formula	symmetry	case	functional	percent of heat-carrying phonon scattering due to four-phonon processes
La2PrAg3S3O3	P4/nmm	at 300 K	ML-r²SCAN	19.8
Mg2BrCl3	R-3m	at 300 K	ML-r2SCAN+rVV10	8.3
FeGa$_7$O$_{12}$	R$\bar{3}$, #148	300 K	ML-r²SCAN	4.32
BeCsF$_6$Tl	P2$_1$/m, #11	300 K	ML-r²SCAN	24.2
Zr2NiMnO6	C2/c	at 300 K	ML-r2SCAN+U	6.1
Ga2Se2S	C2/m	at 300 K	ML-r2SCAN+rVV10	10.1
IMgO$_9$Pb$_2$Sc	P$\bar{1}$, #2	300 K	ML-r²SCAN	13.9
Ga2RuOS2	Pc	at 300 K	ML-r²SCAN	8.8
GeIn$_4$S$_8$	F$\bar{4}$3m, #216	300 K	ML-r²SCAN	7.1
H$_2$MgO$_8$Se$_2$	P2$_1$/c, #14	300 K	ML-r²SCAN	32.3
ordered Mg$_{0.25}$Cd$_{0.75}$O	Cmmm, #65	300 K	ML-r²SCAN	12.1
Al$_2$Te$_5$Zn$_2$	P$\bar{3}$m1, #164	300 K	ML-r2SCAN+rVV10	13.9
AgS$_4$SnY	Imma, #74	300 K	ML-r²SCAN	13.5
La$_2$OS$_2$	P2$_1$/c, #14	300 K	ML-r²SCAN	3.79
CuGd$_2$KS$_4$	Cmcm, #63	300 K	ML-r²SCAN	12.4
AgCsIn$_2$Te$_4$	P3$_1$21, #152	300 K	ML-r²SCAN	15.7